Surrogate-model predictions

Formula & System & Functional & Binding energy (positive if they attract) (In_Si(-1) + O_Si(0) → In_Si–O_Si(-1)) [eV] \\
\hline
silicon & indium atom occupying a silicon site next to oxygen on the silicon site & surrogate HSE06 & 1.39 \\